Estimated by a model fitted to DFT

ML-predicted HSE06 predicts that the Zn-Ti pair (Zn_Ga–Ti_Ga) in zinc blende GaAs has a binding energy of the complex (Fermi level in the middle of the gap, > 0 is attractive) of 0.33 eV.

ML-predicted HSE06 predicts that the Y-Fe pair (Y_Hf–Fe_Hf) in ferroelectric orthorhombic HfO₂ has a binding energy of the complex (neutral pair from neutral constituents, > 0 is attractive) of 0.66 eV.

ML-HSE06 predicts that the O-Zr pair (Oᵢ–Zr_C) in 4H-SiC (remark: shallow levels aren't counted) has a trap level E_t − E_v (+/0) of 1.61 eV.

estimated HSE06 predicts that Sn on Al's site next to Ta on Al's site in alpha-Al2O3 (R-3c) (remark: shallow levels aren't counted) has a trap level E_t − E_v (2+/+) of 4.41 eV.

ML-estimated HSE06 gives In interstitial migration in tetragonal ZrO₂ (q=+3) a migration barrier of 1.76 eV.

ML-HSE06 predicts that a complex of a vanadium interstitial defect and Mo incorporated on the Ga sublattice in monoclinic Ga₂O₃ (remark: shallow levels aren't counted) has a trap depth E_c − E_t (2+/+) of 1.13 eV.

ML-estimated HSE06 gives the Ga-Cl pair (Ga_N–Cl_N) in h-BN (P6₃/mmc) (remark: shallow levels aren't counted) a trap level E_t − E_v (2+/+) of 2.08 eV.

ML-predicted HSE06 predicts that the Sr-Li pair (Sr_Zn–Li_In) in ZnGaInO₄ (P2/m) (long-range-ordered alloy) has a binding energy of the complex ((Li_In-Sr_Zn)[2+] formed from Li_In[+] + Sr_Zn[+], > 0 is attractive) of 1.02 eV.